Surrogate-model predictions

| Formula | System | Method | Remark | 0/-1 thermodynamic level below the CBM [eV] |
|---|---|---|---|---|
| α-Al2O3 | C substituting for Al directly beside the Fe_Al substitutional defect | ML-estimated HSE06 | shallow levels aren't counted | 3.15 |